Learned estimates of DFT results (not simulated directly).

ML-r2SCAN+rVV10 predicts that C2/m Ni3Sn4(100) on P63/mmc MoTe2(0001), fit 2 (remark: this method failed a lab check) has an ideal work of separation of 1.01 J m⁻².
ML-HSE06 predicts that the Sn_In defect in tetragonal Ba3In2O6 (space group I4/mmm, No. 139) (remark: further charges may be stable) has a (+1/0) defect level above the top of the valence band of 2.09 eV.